1. Fe-Co-Si-W amorphous alloy (35 at.% Co, 19 at.% Si and 7 at.% W, balance Fe): ML-DFT-r2SCAN (remark: a learned potential made the glass; the modulus is about 15% above a fully relaxed glass's) Young's modulus 172 GPa
2. a-Ni-B-H (37 at.% B and 9 at.% H, balance Ni, 2.728 g/cc): ML-r2SCAN+rVV10 (remark: a learned potential made the glass) Young's modulus 279 GPa
3. a-Al-Ti-Si-O (cation ratio Al:Ti:Si = 76:18:6): ML-r2SCAN+rVV10 (remark: a learned potential made the glass) Young's modulus 149 GPa
4. Cr-P-Au amorphous alloy (39 at.% P and 7 at.% Au, balance Cr): ML-DFT-r2SCAN (remark: a learned potential made the glass; the modulus is about 15% above a fully relaxed glass's) Young's modulus 111 GPa
5. a-Ge-Te-S (38 at.% Te and 19 at.% S, balance Ge): ML-r2SCAN+rVV10 (remark: a learned potential made the glass) Young's modulus 26.3 GPa
6. amorphous titanium bismuth lanthanum oxide (Ti0.61Bi0.3La0.09O1.805): ML-r2SCAN+rVV10 (remark: a learned potential made the glass) Young's modulus 90 GPa
7. amorphous In66Zn17Sn9W8 oxide: ML-r2SCAN+rVV10 (remark: a learned potential made the glass) Young's modulus 102 GPa
8. Zr-Ta-Ti-Si amorphous alloy (19 at.% Ta, 9 at.% Ti and 5 at.% Si, balance Zr): ML-DFT-r2SCAN (remark: a learned potential made the glass; the modulus is about 15% above a fully relaxed glass's) Young's modulus 79 GPa
9. amorphous Fe56Ta28P16: ML-DFT-r2SCAN (remark: a learned potential made the glass; the modulus is about 15% above a fully relaxed glass's) Young's modulus 161 GPa
10. a-Si-Ta-Al-O (cation ratio Si:Ta:Al = 86:10:4): ML-r2SCAN+rVV10 (remark: a learned potential made the glass) Young's modulus 66 GPa
11. a-ZrMgSiON (20.5 at.% Zr, 14.4 at.% Mg, 6.2 at.% Si, 41.2 at.% O and 17.7 at.% N): ML-r2SCAN+rVV10 (remark: a learned potential made the glass) Young's modulus 136 GPa
12. amorphous silicon boron phosphorus oxide (Si0.58B0.36P0.06O1.85): ML-r2SCAN+rVV10 (remark: a learned potential made the glass) Young's modulus 45.8 GPa
13. amorphous lanthanum yttrium silicon oxide (La0.67Y0.18Si0.15O1.575): ML-r2SCAN+rVV10 (remark: a learned potential made the glass) Young's modulus 83 GPa
14. amorphous Hf55La33Si12 oxide: ML-r2SCAN+rVV10 (remark: a learned potential made the glass) Young's modulus 108 GPa
15. a-HfSiON (27.3 at.% Hf, 11.2 at.% Si, 30.8 at.% O and 30.8 at.% N): ML-r2SCAN+rVV10 (remark: a learned potential made the glass) Young's modulus 158 GPa
16. amorphous Si61Li28B11 oxynitride with 25% N: ML-r2SCAN+rVV10 (remark: a learned potential made the glass) Young's modulus 91 GPa
17. a-Ca-H (27 at.% H, balance Ca, 1.820 g/cc): ML-r2SCAN+rVV10 (remark: a learned potential made the glass) Young's modulus 23.1 GPa
18. a-SiLaON (29 at.% Si, 8.7 at.% La, 44.9 at.% O and 17.4 at.% N): ML-r2SCAN+rVV10 (remark: a learned potential made the glass) Young's modulus 100 GPa
19. amorphous Ga13Se59Te28: ML-r2SCAN+rVV10 (remark: a learned potential made the glass) Young's modulus 19.1 GPa
20. a-Te-Ge-As (43 at.% Ge and 6 at.% As, balance Te): ML-r2SCAN+rVV10 (remark: a learned potential made the glass) Young's modulus 27.6 GPa
21. a-Nb-Hf-O (cation ratio Nb:Hf = 95:5): ML-r2SCAN+rVV10 (remark: a learned potential made the glass) Young's modulus 67 GPa
22. amorphous zirconium titanium bismuth oxide (Zr0.74Ti0.23Bi0.03O1.985): ML-r2SCAN+rVV10 (remark: a learned potential made the glass) Young's modulus 135 GPa
23. W-Zr-Ni amorphous alloy (18 at.% Zr and 15 at.% Ni, balance W): ML-DFT-r2SCAN (remark: a learned potential made the glass; the modulus is about 15% above a fully relaxed glass's) Young's modulus 161 GPa
24. amorphous hafnium lanthanum silicon oxide (Hf0.61La0.23Si0.16O1.885): ML-r2SCAN+rVV10 (remark: a learned potential made the glass) Young's modulus 113 GPa
25. amorphous lanthanum aluminum niobium oxide (La0.62Al0.31Nb0.07O1.57): ML-r2SCAN+rVV10 (remark: a learned potential made the glass) Young's modulus 87 GPa
26. a-N-P-H-Al (30 at.% P, 19 at.% H and 16 at.% Al, balance N, 2.636 g/cc): ML-r2SCAN+rVV10 (remark: a learned potential made the glass) Young's modulus 190 GPa
27. amorphous Ta53Bi36B11 oxide: ML-r2SCAN+rVV10 (remark: a learned potential made the glass) Young's modulus 68 GPa
28. amorphous hafnium silicon strontium oxide (Hf0.57Si0.37Sr0.06O1.94): ML-r2SCAN+rVV10 (remark: a learned potential made the glass) Young's modulus 102 GPa
29. amorphous Ni86Ge14 oxide: ML-r2SCAN+rVV10 (remark: a learned potential made the glass) Young's modulus 100 GPa
30. a-Te-Sb-Si (34 at.% Sb and 18 at.% Si, balance Te): ML-r2SCAN+rVV10 (remark: a learned potential made the glass) Young's modulus 20.5 GPa
31. amorphous aluminum silicon calcium boron oxide (Al0.46Si0.25Ca0.23B0.06O1.51): ML-r2SCAN+rVV10 (remark: a learned potential made the glass) Young's modulus 87 GPa
32. a-Si-Cl-C (25 at.% Cl and 14 at.% C, balance Si, 2.349 g/cc): ML-r2SCAN+rVV10 (remark: a learned potential made the glass) Young's modulus 92 GPa